Surrogate-model predictions

Within ML-HSE06, a complex of a Si vacancy and a Ni interstitial in diamond cubic Si (Fd-3m) is found to have a pair binding energy at total charge -1 of 1.48 eV.
Within ML-estimated HSE06, a single Mo atom replacing In next to substitutional Cl on the P site in zinc-blende InP is found to have an energy released by the reaction Cl_P(+2) + Mo_In(+1) → Cl_P–Mo_In(+3) of -0.05 eV.
Within ML-HSE06, the V_N-Mn_i pair in β-Si3N4 is found to have an equilibrium binding energy at mid-gap of 3.48 eV.
Within surrogate HSE06, sulfur in place of one nitrogen atom beside a F_N substitution in wurtzite GaN is found to have a binding energy (Fermi level at the conduction band's bottom) of 0.69 eV.
The H_i-N_i pair in wurtzite AlN was studied in ML-estimated HSE06, where its binding energy with pair and constituents neutral equals 3.86 eV.
A Si atom occupying an O site beside Al replacing a Ga atom in crystalline InGaZnO4, with Ga and Zn ordered in rows was studied in ML-estimated HSE06, where its binding energy of the complex formed via Al_Ga(0) + Si_O(-2) → Al_Ga–Si_O(-2) equals -0.18 eV.
Within ML-estimated HSE06, a nearest-neighbor pair of Sn replacing a C atom and a Sb atom occupying a C site in cubic diamond (C) is found to have a binding energy (attraction positive) for Sb_C(+1) + Sn_C(0) + 2 e⁻ → Sb_C–Sn_C(-1) of -3.05 eV.
A complex of Ga at an O site and La at a Mg site in rock-salt MgO was studied in estimated HSE06, where its fixed-charge binding energy (q = +6) equals -1.63 eV.
The C_La substitutional defect paired with one K atom in place of a host La atom at nearest-neighbour distance in hexagonal La2O3 was studied in estimated HSE06, where its complex binding energy for total charge +2 equals 1.18 eV.
The nearest-neighbour pair of Sn on the Mo sublattice and As occupying one Mo site in 2H-MoS2 (P63/mmc) was studied in estimated HSE06, where its binding energy (positive if they attract) (As_Mo(0) + Sn_Mo(-1) → As_Mo–Sn_Mo(-1)) equals 0.52 eV.
Within estimated HSE06, the first-neighbour pair formed by Sr on the Hf sublattice and the Se-on-O substitution in monoclinic HfO2 (P21/c) is found to have a binding energy (positive if they attract) (Fermi level at mid-gap) of 0.48 eV.
Within surrogate HSE06, N on O's site next to Re on Al's site in θ-Al2O3 is found to have a binding energy (positive if they attract) (Fermi level at mid-gap) of 1.34 eV.
A complex of substitutional S on the O sublattice and a Sr atom occupying a Sc site in cubic Sc2O3 was studied in ML-predicted HSE06, where its energy lowering upon pairing, S_O(+4) + Sr_Sc(-1) → S_O–Sr_Sc(+3) equals 1.57 eV.
A nearest-neighbor pair of a tin atom occupying a lanthanum site and carbon at an aluminum site in rhombohedral LaAlO3 was studied in ML-predicted HSE06, where its binding energy associated with C_Al(+1) + Sn_La(-1) → C_Al–Sn_La(0) equals 1.01 eV.
Within estimated HSE06, interstitial Ga next to interstitial Ga in β-Ga2O3 is found to have a binding energy for Ga_i(+1) + Ga_i(+1) → Ga_i–Ga_i(+2) of 0.38 eV.
Within estimated HSE06, substitutional Sn on the Si site directly beside a single Na interstitial in hafnon, HfSiO4 is found to have a binding energy (positive if they attract) (Sn_Si(0) + Na_i(+1) → Sn_Si–Na_i(+1)) of 0.2 eV.